Crystal, Space group, Case, Theory, Remark, Result
tetragonal InGaZrHf, "P4/nmm, tetragonal", -, ML-r2SCAN, -, elastic modulus c11 167 GPa
orthorhombic PtCuY₂, "P2₁2₁2, orthorhombic", -, ML-r2SCAN, "probably metallic, and in good metals electrons carry most of the heat", minimum lattice thermal conductivity κ_min 0.53 W m⁻¹ K⁻¹
orthorhombic Ti₃B₅Ru₃, "Cmcm, orthorhombic", -, ML-r2SCAN, -, d ln M/d ln V 5.1
orthorhombic MgSc₂S, "Cmcm, orthorhombic", -, ML-r2SCAN, -, imaginary part of the interband dielectric function at 0.5 eV 56
rhombohedral La₄MgCaS₈, "R3m, rhombohedral", -, ML-r2SCAN+SOC, -, SOC-induced valence-band spin splitting 0.2 meV
orthorhombic W₂TiB₄, "Immm, orthorhombic", -, ML-r2SCAN, -, imaginary part of the interband dielectric function at 1.25 eV 36
triclinic PaNiSrN₃, "P1̄, triclinic", -, ML-r2SCAN, -, energy separation to the next valence band of the same spin 0.16 eV
orthorhombic CdPrCsS₃, "Cmcm, orthorhombic", "vacant praseodymium site, at the defect's most favorable μ limit", ML-r2SCAN+rVV10 with HSE06 band edges, further charges may be stable, "defect formation energy ΔH_D,q (q = +2, E_F = E_V) 1.2 eV"
Na2Ba6Zr2V2O17, P63/mmc, -, ML-r2SCAN, -, linear pressure coefficient of E_g -10 meV/GPa
Pt3Cu2Co3, Cmcm, -, ML-r2SCAN, -, crystal density 14 g/cm³
monoclinic Sn₂Pd₄Ba₃, "C2/m, monoclinic", -, ML-r2SCAN, -, DOS at E_F 0.57 per eV per atom
orthorhombic Be₃Rb₂Se₄, "Ibam, orthorhombic", -, ML-r2SCAN, -, B/G 1.6